Estimates, from a fitted model

# ML-estimated Poisson's ratio; ML-estimated total thermal conductivity [W/mK]; ML-estimated T_m [K]; ML-estimated polycrystalline Young's modulus [GPa]
Na$_2$H$_{24}$TeB$_{11}$: 0.28 2.17 470 18.5
Fe2Ir: 0.30 42.5 1800 222
TcOs$_3$O$_8$: 0.33 23.2 1800 268
VH$_5$: 0.24 6.6 410 46.3
Ho$_3$Dy$_2$Cl$_6$Br$_9$: 0.30 0.88 1000 25.2
Zr$_3$Si$_{0.57}$Ge$_{0.43}$C$_2$: 0.21 22.1 2700 285
Ba$_2$Zn$_6$NbN$_7$: 0.28 1.93 1600 153
SiCu2O4: 0.29 5.4 1500 143
CoNiMo: 0.31 24.1 1600 275
YbSi2: 0.24 20.5 1600 127
AlAs$_{0.95}$Sb$_{0.05}$: 0.26 33.4 1800 102
TlC$_4$O$_4$H$_2$: 0.32 1.57 600 24.9
V$_2$Ge$_2$O: 0.27 4.68 1500 143
Pr0.3Nd0.7: 0.28 9.1 1200 39.6
MnZn$_3$Co$_4$: 0.30 30.3 1300 174
Co$_3$AuIr$_2$: 0.32 38.4 1600 241
LuBH$_9$N$_3$: 0.29 1.98 700 39.4
Hf$_{0.92}$Ti$_{0.08}$N$_{0.94}$: 0.25 41.4 3400 414
Si$_2$P$_2$O: 0.21 11.2 1500 79
CdMnO$_6$Se$_2$: 0.31 1.73 1000 59
ZnSiSO$_6$: 0.28 3.21 1100 115
CoRh$_3$: 0.27 92 1800 318
Au$_{0.95}$Co$_{0.05}$: 0.41 121 1200 83
Cs$_5$CdBr$_7$: 0.29 0.399 850 16.2
Gd$_2$HoNbS$_7$: 0.27 0.82 1700 96
Co$_3$ZnGe$_2$: 0.27 24.9 1300 219
C$_5$O$_6$: 0.31 4.38 260 11.3
TiC0.8918Si0.0182: 0.18 37.8 3100 448
Ce$_5$Si$_4$: 0.25 1.44 1600 83
MgNi$_3$: 0.30 36.3 1400 156
GdNb$_7$O$_{19}$: 0.34 1.79 1700 157
Zn$_2$TiH$_2$O$_5$: 0.35 2.44 1200 82